Rough figures, taken from calculations and perturbed at random

formula  space group  case  method  remark  result
AlN  -  Ga(Al)–C(N)  approximate HSE06  -  complex binding energy (energy cost of separating the pair) for (C(N)–Ga(Al)) (q = -1) formed from C(N) (q = -1) + Ga(Al) (q = 0) 0.14 eV
α-Al₂O₃  -  Ge(Al)–Ca(Al)  approximate HSE06  -  complex binding energy (energy cost of separating the pair) for p-type limit, E_F = E_v -0.03 eV
4H-SiC  P6₃mc  S(C)–C(Si)  approximate HSE06  C_Si–S_C can rearrange into a lower defect  complex binding energy (energy cost of separating the pair) for n-type limit, E_F = E_c 2.16 eV
monoclinic HfO₂  -  Cuᵢ–Ba(Hf)  approximate HSE06  -  complex binding energy (energy cost of separating the pair) for (Ba(Hf)–Cuᵢ) (q = +1) formed from Ba(Hf) (q = -1) + Cuᵢ (q = +2) 0.82 eV
beta-Si₃N₄  -  B(Si)–B(Si)  approximate HSE06  the host may rearrange around B_Si–B_Si(0)  complex binding energy (energy cost of separating the pair) for (B(Si)–B(Si)) (q = 0) formed from B(Si) (q = 0) + B(Si) (q = 0) 1.06 eV
sinoite (Si₂N₂O)  -  O(N)–N(O)  approximate HSE06  -  complex binding energy (energy cost of separating the pair) for (N(O)–O(N)) (q = -2) formed from N(O) (q = -1) + O(N) (q = -1) 0 eV
ZnTe  -  Al(Zn)–Al(Zn)  approximate HSE06  -  complex binding energy (energy cost of separating the pair) for n-type limit, E_F = E_c 0.99 eV
wurtzite GaN  P63mc  C on N's site next to Mg on Ga's site  approximate HSE06  -  complex binding energy (energy cost of separating the pair) for neutral defects 1 eV
HfZrO4  Pc  La on Hf's site next to Y on Zr's site, an ordered alloy  approximate HSE06  -  complex binding energy (energy cost of separating the pair) for E_F = E_v + E_g/2 -0.24 eV
monoclinic Ga₂O₃  -  Ti(Ga)–Sn(Ga)  approximate HSE06  -  complex binding energy (energy cost of separating the pair) for neutral defects -0.16 eV
diamond (C)  -  Cᵢ–B(C)  approximate HSE06  -  complex binding energy (energy cost of separating the pair) for (B(C)–Cᵢ) (q = 0) formed from B(C) (q = -1) + Cᵢ (q = +1) 1.56 eV
zinc-blende GaAs  F-43m  B on Ga's site next to Ga on As's site  approximate HSE06  B_Ga–Ga_As can rearrange into a lower defect  complex binding energy (energy cost of separating the pair) for p-type limit, E_F = E_v 0.25 eV
diamond cubic Si  Fd-3m  Sb on Si's site next to Se on Si's site  approximate HSE06  -  complex binding energy (energy cost of separating the pair) for (Sb(Si)–Se(Si)) (q = +2) formed from Sb(Si) (q = +1) + Se(Si) (q = +1) -0.68 eV
m-ZrO₂  -  Ti(Zr)–Ca(Zr)  approximate HSE06  -  complex binding energy (energy cost of separating the pair) for n-type limit, E_F = E_c -0.3 eV
Ge  -  V(Ge)–N(Ge)  approximate HSE06  -  complex binding energy (energy cost of separating the pair) for (N(Ge)–V(Ge)) (q = -2) formed from N(Ge) (q = 0) + V(Ge) (q = -2) 1.12 eV
InP  -  Cd(In)–Be(In)  approximate HSE06  the host may rearrange around Be_In–Cd_In(0)  complex binding energy (energy cost of separating the pair) for (Be(In)–Cd(In)) (q = 0) formed from Be(In) (q = -1) + Cd(In) (q = -1) + 2 h⁺ 0.47 eV
tungstenite (WS₂)  P6₃/mmc  V(W)–N(S)  approximate HSE06  -  complex binding energy (energy cost of separating the pair) for (N(S)–V(W)) (q = -2) formed from N(S) (q = -1) + V(W) (q = -1) -0.38 eV
zircon-type ZrSiO₄  -  Hᵢ–Hᵢ  approximate HSE06  -  complex binding energy (energy cost of separating the pair) for Fermi level at the host's own trapped electron's level -0.22 eV
wurtzite BeO  P63mc  F on O's site next to a vacancy of O  approximate HSE06  -  complex binding energy (energy cost of separating the pair) for (F(O)–V(O)) (q = -1) formed from F(O) (q = -1) + V(O) (q = 0) 1.12 eV
InGaZnO4  P2/m  Hf on In's site next to interstitial F, an ordered alloy  approximate HSE06  Hf_In–F_i can rearrange into a lower defect; F_i can rearrange into a lower defect  complex binding energy (energy cost of separating the pair) for neutral defects 2.01 eV
A-type La₂O₃  -  Hf(La)–Ge(La)  approximate HSE06  the host may rearrange around Ge_La–Hf_La(-2)  complex binding energy (energy cost of separating the pair) for (Ge(La)–Hf(La)) (q = -2) formed from Ge(La) (q = -3) + Hf(La) (q = +1) 0.81 eV
MgO  Fm-3m  Ti on Mg's site next to a vacancy of O  approximate HSE06  -  complex binding energy (energy cost of separating the pair) for (Ti(Mg)–V(O)) (q = 0) formed from Ti(Mg) (q = 0) + V(O) (q = 0) 0.77 eV